ML-r²SCAN+rVV10 predicts that KBrCl3 (space group P1, triclinic) has an estimated energy gap of 2.49 eV.
ML-r²SCAN+rVV10 with HSE06 band edges predicts that a potassium-on-strontium substitution in strontium monoselenide (space group Fm-3m, cubic) (Δμ at the growth limit of lowest defect ΔHf) (remark: further charges may be stable) has a ΔHf (EF = E_VBM + Eg/2) of -0.16 eV.
ML-DFT-r2SCAN predicts that Zr3Ni2Al2 (space group Pbcm, orthorhombic) has a bare plasma frequency ωpl of 1.87 eV.
ML-DFT-HSE06 predicts that the (010) surface of SrLaAlS4 (space group P21/m) (from the bulk band edges) has an IP of 6.45 eV.
ML-r²SCAN+rVV10 with HSE06 band edges predicts that Fm-3m Li2Te(111) on F-43m InP(110) has a band offset VBM(Li2Te) − VBM(InP) of -0.22 eV.
ML-DFT-r2SCAN predicts that a neutral vacant francium site in Fr3AlH6 (space group Fm-3m, cubic) (under francium-rich conditions) has a formation energy E_f of 2.28 eV.
ML-DFT-HSE06 gives K2SiHgGeSe3S4 (space group C2, monoclinic) an estimated energy gap of 2.72 eV.
ML-r²SCAN, quasi-harmonic to first order predicts that strontium nickel tungstate (space group P2_1/c, monoclinic) has a r2SCAN-calculated average linear thermal expansivity at room temperature of 9.4 10⁻⁶/K.
ML-r²SCAN+rVV10 gives Fr2CuCl3F (space group Amm2) an effective mass of a hole (m*h) of 3.7 m₀.
ML-r²SCAN+rVV10 predicts that a two-layer TaPo2Br2 slab (remark: this method failed a lab check) has a work of adhesion (Wad) of 0.253 J/m^2.
ML-r²SCAN+U gives CeB2O4I (010) (space group P-1, triclinic) (from the bulk band edges) an IP of 5.89 eV.
ML-r²SCAN+rVV10 gives hexagonal ZrB2(10-11) on a cubic Xe(111) substrate (remark: this method failed a lab check) an ideal work of separation (W_sep) of 0.24 J/m^2.